Surrogate-model predictions for materials that may not exist (not calculations).

Compound & Space group & System & Functional & Remark & Result \\
\hline
Cu6GeWSe8 & P63mc & - & ML-HSE06 & - & ΔH_f -0.4 eV per atom \\
B6 Cr1 Ta2 & P6/mmm, hexagonal & (10-11) facet & ML-r²SCAN & - & workfunction 4.5 eV \\
AgMg(110)/rock salt-type NaCl(110) interface & - & - & ML-r²SCAN+rVV10 with HSE06 band edges & - & electron barrier height 2.1 eV \\
monolayer GaTe on Pb(110) & - & - & ML-r²SCAN+rVV10 & - & work of separation without relaxation 0.3 J/m2 \\
Ba1 Ge1 Na1 O4 & R3, rhombohedral & (02-21) facet, from the bulk band edges & ML-HSE06 & - & valence band maximum below the vacuum level 6.4 eV \\
Ti2Nb2N3 & I-42m & neutral N vacancy, N-rich & ML-r²SCAN & - & defect formation energy 2.8 eV \\
MgIn2O4 & Pnma & interstitial In & ML-r²SCAN with HSE06 band edges & further charges may be stable & (+/0) level relative to the valence band maximum 3.3 eV \\
non-crystalline In0.39Zr0.34S0.27 & - & - & ML-r²SCAN+rVV10 & a learned potential made the glass & material density 6.2 g/cc \\